Within ML-r²SCAN+rVV10 with HSE06 band edges, monolayer phosphorene on AuAl2(111) (remark: this method failed a lab check) is found to have a Schottky barrier Φ_n of 0.42 eV. Within ML-r²SCAN, tin in palladium at 800 K is found to have a grain-boundary segregation free energy ΔG_seg of -0.23 eV. The (10-11) surface of Rh3In2 [R-3m] was studied in ML-r²SCAN, where its surface energy σ equals 1.45 J m⁻². Within ML-r²SCAN+rVV10, a Bi(0001) contact to ML ZrS3 is found to have a rigid work of separation of 0.31 J m⁻². a film of ZnSiN2(010) [Pna2_1] on HoTe(100) [Fm-3m] was studied in ML-r²SCAN+rVV10 (remark: this method failed a lab check), where its W_sep equals 1.56 J m⁻². Within ML-HSE, Zn2SiO4 [Cm] is found to have an electronic contribution to the dielectric constant of 2.87. a CuAl/AlSb(001) Schottky junction was studied in ML-r²SCAN, where its energy per unit interface area equals 1.09 J m⁻². Within ML-HSE, orthorhombic Pr2ScNbO7 [Imma] (remark: 4f levels left out) is found to have an estimated E_gap of 4.42 eV. CuScS2(11-20) [P3m1]/LaNbO4(22-1) [C2/c] was studied in ML-r²SCAN+rVV10 with HSE06 band edges, where its VBO (CuScS2 relative to LaNbO4) equals 3.15 eV. Within ML-r²SCAN, the (105) surface of Hf5TiRu4 [P4/mmm] is found to have a work function of 4.36 eV. cubic Al2In3Ni2Pd [Fm-3m] was studied in ML-r²SCAN, where its formation energy equals -0.36 eV per atom. orthorhombic Ti6Pd5Pt [Cmmm] was studied in ML-r²SCAN, where its estimated E_gap equals 0.00 eV.